Machine-learning estimates, not calculations

| Crystal | Symmetry | Case | Method | Remark | Result |
|---|---|---|---|---|---|
| 4H-SiC | - | Al occupying one C site and Ge occupying one Si site side by side | estimated HSE06 | shallow levels aren't counted | charge transition level (+1/0) below the conduction band minimum 2.29 eV |
| polar orthorhombic HfO2 | Pca21 | complex of a N atom occupying an O site and Sc substituting for Hf | surrogate HSE06 | shallow levels aren't counted | depth of the 0/-1 level below the CBM 3.89 eV |